Machine-learning estimates, not calculations

{"formula": "film of tetragonal BaAu2O4(101) on rhombohedral RbLuO2(0001)", "xc": "ML-r2SCAN+rVV10", "interfacial work of separation [J m⁻²]": 0.65}
{"formula": "Pm-3m NbIr3(100) on P63/mmc Nb2AlC(0001)", "xc": "ML-r2SCAN+rVV10", "interfacial work of separation [J m⁻²]": 6.65}